Output of a DFT surrogate (not simulated directly)

formula & space group & case & functional & E$_{ads}$ of CO (HSE06) [eV] \\
\hline
BaLa2Ir & R-3m & (20-25) surface & an ML model of the study of adsorption in HSE06 (starting from r²SCAN's structures) & -1.70 \\